| crystal | space group | system | theory | result |
|---|---|---|---|---|
| Y3NbO7 (110) | C222_1 | - | ML-r2SCAN | C adsorption energy (r2SCAN) 4.2 eV |
| Zr12Cd6In (0001) | R-3 | - | ML-RPBE | *CH3 adsorption energy ΔE from RPBE 0.0 eV |
| CoMn4O8 (10-14) | R-3m | - | ML-RPBE | RPBE adsorption energy of H -0.7 eV |
| SrInAlTe4 (100) | P4/nbm | - | an ML model of the study of adsorption in HSE06 (starting from r²SCAN+rVV10's structures) | DFT-HSE06 adsorption energy of atomic hydrogen 1.4 eV |
| Y11AgIrC2 (10-14) | R-3m | - | ML-RPBE | RPBE adsorption energy of N -2.6 eV |
| Sr2Pt6AlP | R-3m | (0001) surface | ML-r2SCAN | H adsorption energy (r2SCAN) -0.7 eV |
| Sr10In2Pt3Rh2 | Ibam | (010) surface | ML-RPBE | RPBE adsorption energy of O -1.5 eV |
| DyAgGe (11-21) | P-62m | - | ML-r2SCAN | H adsorption energy (r2SCAN) -0.8 eV |
| ZnScPSe (10-11) | R3m | - | an ML model of the study of adsorption in HSE06 (starting from r²SCAN+rVV10's structures) | DFT-HSE06 adsorption energy of atomic hydrogen 0.3 eV |
| KGe2(AsO4)3 (01-12) | R-3 | - | an ML model of the study of adsorption in HSE06+D4 (starting from r²SCAN's structures) | energy of adsorption of oxygen from D4-corrected HSE06 3.6 eV |
| Gd6Al23 | Fm-3m | (110) surface | ML-RPBE | RPBE adsorption energy of Cl -2.1 eV |
| LaCo4Rh4 (100) | P4_2/n | - | ML-BEEF-vdW, on RPBE's structures | adsorption energy ΔE_H calculated with the BEEF-vdW functional -0.5 eV |